Approximate values: calculated results with some random noise added.

The predicted segregation energy per defect for the Mo Σ5(210) grain boundary with O at interstitial site 1, using approximate r2SCAN (Ansatz, on a learned potential's structure, mesh ang: 32), is -3.16 eV.
When a 3-fold supercell of the tungsten Σ3(112) grain boundary with fluorine and silicon at interstitial positions 1 and 3, respectively, and sulfur replacing the compressed host atom is treated with approximate DFT (r2SCAN), the segregation energy per defect is -0.53 eV.
Property: segregation energy per defect; system: a Σ3(112) grain boundary in Rh with S in hole 1 and Cl in hole 3; approximate r2SCAN (VASP, on a learned potential's structure, coarse mesh) value: -1.25 eV.
Density functional theory with approximate r2SCAN (Ansatz, on a learned potential's structure, mesh ang: 32) puts the segregation energy per defect for the Cu Σ5(310) grain boundary with S at interstitial site 1 at about -0.79 eV.
With exchange and correlation described by approximate DFT (r2SCAN), the segregation energy per defect for a Σ5(310) grain boundary in Ir with S for its roomy atom is about -2.10 eV.
For a (10-14) grain boundary in Ru with C in hole 1, the segregation energy per defect expected from approximate LDA (Quantum ESPRESSO, on a learned potential's structure) is -1.50 eV.
